# Approximate values from a learned model for materials that may not exist (not first-principles results)

ordered NbI<sub>1.5</sub>Br<sub>1.5</sub> (space group P4/mmm) by ML-r2SCAN+U+rVV10 and HSE06 => ionic dielectric constant 1.38
ordered Mo<sub>0.75</sub>W<sub>0.25</sub>O<sub>3</sub> (space group R32) by ML-r²SCAN => ionic dielectric constant 26.2
nickel scandium oxide Ni<sub>7</sub>Sc<sub>2</sub>O<sub>10</sub> (space group P-1) by ML-r2SCAN+U and HSE06 => ionic dielectric constant 8.4
Mg2MnSbS6 (space group P1) by ML-r2SCAN+U and HSE06 => ionic dielectric constant 6.6
Cu<sub>2</sub>ZrSeS<sub>2</sub> (space group C2/m) by ML-r²SCAN => ionic dielectric constant 4.6
hafnium tin oxide Hf<sub>2</sub>SnO<sub>6</sub> (space group C2/m) by ML-r2SCAN+U and HSE06 => ionic dielectric constant 12.6
zinc magnesium manganese telluride ZnMgMnTe<sub>3</sub> (space group Cmcm) by ML-r2SCAN+rVV10 and PBEsol+U => ionic dielectric constant 9.7
CaLa2O4 (space group P-1) by ML-r²SCAN => ionic dielectric constant 20.1